Estimated by a model fitted to DFT

{"formula": "α-Al2O3", "case": "iron at an aluminum site next to a silicon atom occupying an aluminum site", "xc": "ML-estimated HSE06", "remark": "shallow levels aren't counted", "0/-1 thermodynamic level (from VBM) [eV]": 6.98}